Learned estimates of DFT results for possibly hypothetical materials (not calculations)

With ML-r²SCAN, we obtain for AcH3 [Pnnm] a bulk modulus of 58 GPa.

With ML-r²SCAN+rVV10, we obtain for ZnAlPS [R3m] a bulk modulus of 84 GPa.

Calculations on Ba3PdGe4 [I4/mmm] with ML-r²SCAN yield a bulk modulus of 44.9 GPa.

With ML-r²SCAN+rVV10, we obtain for CsMnInTe3 [C2/c] a bulk modulus of 19.4 GPa.

With ML-r²SCAN+rVV10, we obtain for Nb3AlC2 [P21/m] a bulk modulus of 211 GPa.

With ML-r²SCAN+rVV10, we obtain for CdH27C23SN7O7 [P1] a bulk modulus of 15.4 GPa.

With ML-r²SCAN, we obtain for HoPd2OAl2 [P-3m1] a bulk modulus of 136 GPa.

Calculations on Pd2RhGa [Pmmn] with ML-r²SCAN yield a bulk modulus of 194 GPa.